{"compound": "amorphous Ge23Se9La68", "method": "ML-r2SCAN with HSE06's shift", "remark": "a learned potential made the glass; this method failed a lab check", "estimated Tauc gap [eV]": 2.15}
{"compound": "melt-quenched amorphous SiTeSe (atomic ratio Si:Te:Se = 39:58:3)", "method": "ML-r2SCAN with HSE06's shift", "remark": "a learned potential made the glass; this method failed a lab check", "estimated Tauc gap [eV]": 1.25}
{"compound": "melt-quenched amorphous Si–B–Y–Al–O–N (24.8 at.% Si, 5.3 at.% B, 4.1 at.% Y, 3.4 at.% Al, 50 at.% O and 12.5 at.% N)", "method": "ML-r2SCAN with HSE06's shift", "remark": "a learned potential made the glass; this method failed a lab check", "estimated Tauc gap [eV]": 5.51}
{"compound": "melt-quenched amorphous Bi–Pb–Ba–O (23 at.% Bi, 13.3 at.% Pb, 8 at.% Ba and 55.8 at.% O)", "method": "ML-r2SCAN with HSE06's shift", "remark": "a learned potential made the glass; this method failed a lab check", "estimated Tauc gap [eV]": 2.85}
{"compound": "melt-quenched amorphous Si–Zn–O (20.9 at.% Si, 18.6 at.% Zn and 60.5 at.% O)", "method": "ML-r2SCAN with HSE06's shift", "remark": "a learned potential made the glass; this method failed a lab check", "estimated Tauc gap [eV]": 4.20}
{"compound": "amorphous Ge54Si23Co23 oxide", "method": "ML-r2SCAN with HSE06's shift", "remark": "a learned potential made the glass; this method failed a lab check", "estimated Tauc gap [eV]": 4.81}
{"compound": "amorphous Al47Hf32Ge21 oxide", "method": "ML-r2SCAN with HSE06's shift", "remark": "a learned potential made the glass; this method failed a lab check", "estimated Tauc gap [eV]": 5.34}
{"compound": "melt-quenched amorphous Si–Ti–Nb–O (12.4 at.% Si, 10.2 at.% Ti, 9.2 at.% Nb and 68.2 at.% O)", "method": "ML-r2SCAN with HSE06's shift", "remark": "a learned potential made the glass; this method failed a lab check", "estimated Tauc gap [eV]": 4.41}
{"compound": "melt-quenched amorphous Nb–Ti–O (20.9 at.% Nb, 9 at.% Ti and 70.1 at.% O)", "method": "ML-r2SCAN with HSE06's shift", "remark": "a learned potential made the glass; this method failed a lab check", "estimated Tauc gap [eV]": 4.11}
{"compound": "amorphous As53Ga16Se31", "method": "ML-r2SCAN with HSE06's shift", "remark": "a learned potential made the glass; this method failed a lab check", "estimated Tauc gap [eV]": 1.10}
{"compound": "melt-quenched amorphous Zr–Ge–O (28.7 at.% Zr, 4.7 at.% Ge and 66.7 at.% O)", "method": "ML-r2SCAN with HSE06's shift", "remark": "a learned potential made the glass; this method failed a lab check", "estimated Tauc gap [eV]": 5.11}
{"compound": "melt-quenched amorphous InLaAsSe (atomic ratio In:La:As:Se = 34:29:34:3)", "method": "ML-r2SCAN with HSE06's shift", "remark": "a learned potential made the glass; this method failed a lab check", "estimated Tauc gap [eV]": 1.40}
{"compound": "melt-quenched amorphous Hf–Si–Al–O (14.6 at.% Hf, 11.1 at.% Si, 9.1 at.% Al and 65.2 at.% O)", "method": "ML-r2SCAN with HSE06's shift", "remark": "a learned potential made the glass; this method failed a lab check", "estimated Tauc gap [eV]": 5.93}
{"compound": "melt-quenched amorphous La–Ti–Hf–O–N (15.5 at.% La, 12.9 at.% Ti, 8.5 at.% Hf, 57.5 at.% O and 5.7 at.% N)", "method": "ML-r2SCAN with HSE06's shift", "remark": "a learned potential made the glass; this method failed a lab check", "estimated Tauc gap [eV]": 3.92}
{"compound": "melt-quenched amorphous Zr–Al–Si–O–N (32.7 at.% Zr, 3.8 at.% Al, 1.1 at.% Si, 40.6 at.% O and 21.8 at.% N)", "method": "ML-r2SCAN with HSE06's shift", "remark": "a learned potential made the glass; this method failed a lab check", "estimated Tauc gap [eV]": 3.35}
{"compound": "melt-quenched amorphous Zr–Si–O (22.7 at.% Zr, 10.7 at.% Si and 66.7 at.% O)", "method": "ML-r2SCAN with HSE06's shift", "remark": "a learned potential made the glass; this method failed a lab check", "estimated Tauc gap [eV]": 5.34}
{"compound": "glassy arsenic-tellurium-selenium-sulfur (16 at.% As, 33 at.% Te, 21 at.% Se and 30 at.% S)", "method": "ML-r2SCAN with HSE06's shift", "remark": "a learned potential made the glass; this method failed a lab check", "estimated Tauc gap [eV]": 0.94}
{"compound": "melt-quenched amorphous Ge–Zn–Si–O (29.5 at.% Ge, 2.7 at.% Zn, 2.1 at.% Si and 65.8 at.% O)", "method": "ML-r2SCAN with HSE06's shift", "remark": "a learned potential made the glass; this method failed a lab check", "estimated Tauc gap [eV]": 4.64}
{"compound": "amorphous La91Ni9 oxide", "method": "ML-r2SCAN with HSE06's shift", "remark": "a learned potential made the glass; this method failed a lab check", "estimated Tauc gap [eV]": 4.39}
{"compound": "amorphous Ta55Ge26W11Si8 oxide", "method": "ML-r2SCAN with HSE06's shift", "remark": "a learned potential made the glass; this method failed a lab check", "estimated Tauc gap [eV]": 4.56}
{"compound": "melt-quenched amorphous Nb–La–Hf–O (16.5 at.% Nb, 11 at.% La, 4.9 at.% Hf and 67.6 at.% O)", "method": "ML-r2SCAN with HSE06's shift", "remark": "a learned potential made the glass; this method failed a lab check", "estimated Tauc gap [eV]": 4.51}
{"compound": "melt-quenched amorphous La–Ge–Nb–O (18.2 at.% La, 8.8 at.% Ge, 8.1 at.% Nb and 65 at.% O)", "method": "ML-r2SCAN with HSE06's shift", "remark": "a learned potential made the glass; this method failed a lab check", "estimated Tauc gap [eV]": 4.80}
{"compound": "melt-quenched amorphous Hf–Si–Zr–O (14.3 at.% Hf, 12.7 at.% Si, 6.3 at.% Zr and 66.7 at.% O)", "method": "ML-r2SCAN with HSE06's shift", "remark": "a learned potential made the glass; this method failed a lab check", "estimated Tauc gap [eV]": 5.61}
{"compound": "melt-quenched amorphous Nb–Hf–Ti–O (16.2 at.% Nb, 8.9 at.% Hf, 5.5 at.% Ti and 69.4 at.% O)", "method": "ML-r2SCAN with HSE06's shift", "remark": "a learned potential made the glass; this method failed a lab check", "estimated Tauc gap [eV]": 4.21}
{"compound": "amorphous Mg oxynitride with 13% N", "method": "ML-r2SCAN with HSE06's shift", "remark": "a learned potential made the glass; this method failed a lab check", "estimated Tauc gap [eV]": 3.13}
{"compound": "melt-quenched amorphous WSeS (atomic ratio W:Se:S = 16:42:42)", "method": "ML-r2SCAN with HSE06's shift", "remark": "a learned potential made the glass; this method failed a lab check", "estimated Tauc gap [eV]": 1.68}
{"compound": "amorphous Ge23Sb5S46Te26", "method": "ML-r2SCAN with HSE06's shift", "remark": "a learned potential made the glass; this method failed a lab check", "estimated Tauc gap [eV]": 1.22}
{"compound": "melt-quenched amorphous BTeSe (atomic ratio B:Te:Se = 17:12:71)", "method": "ML-r2SCAN with HSE06's shift", "remark": "a learned potential made the glass; this method failed a lab check", "estimated Tauc gap [eV]": 1.34}
{"compound": "amorphous Ta81Ga10Ba9 oxide", "method": "ML-r2SCAN with HSE06's shift", "remark": "a learned potential made the glass; this method failed a lab check", "estimated Tauc gap [eV]": 4.73}
{"compound": "amorphous Nb33Ta26Zr23Si18 oxide", "method": "ML-r2SCAN with HSE06's shift", "remark": "a learned potential made the glass; this method failed a lab check", "estimated Tauc gap [eV]": 4.46}
{"compound": "melt-quenched amorphous GaGeTeSe (atomic ratio Ga:Ge:Te:Se = 24:7:14:55)", "method": "ML-r2SCAN with HSE06's shift", "remark": "a learned potential made the glass; this method failed a lab check", "estimated Tauc gap [eV]": 1.21}
{"compound": "melt-quenched amorphous B–Y–Si–O (23.4 at.% B, 14.3 at.% Y, 2 at.% Si and 60.4 at.% O)", "method": "ML-r2SCAN with HSE06's shift", "remark": "a learned potential made the glass; this method failed a lab check", "estimated Tauc gap [eV]": 6.59}